Neural-network predictions for possibly hypothetical materials (not calculations).

Calculations on MgCoPdAl in F-43m with ML-DFT (r2SCAN) yield a largest sphere-integrated spin magnetic moment of 1.33 Bohr magnetons. Calculations on Y3Mg4Pd4 in Immm, no. 71 with ML-DFT (r2SCAN) yield a ΔHf (incl. SOC) of -0.66 eV/atom. Calculations on CuVZr14 in Cmmm, no. 65 with ML-DFT (r2SCAN) yield an average interband ε₂ between 800 and 2500 nm of 56.7. Calculations on Y6Zr3N8F2 in P-1 with ML-r²SCAN+rVV10 yield a S-wave velocity VS of 4.22 km/s.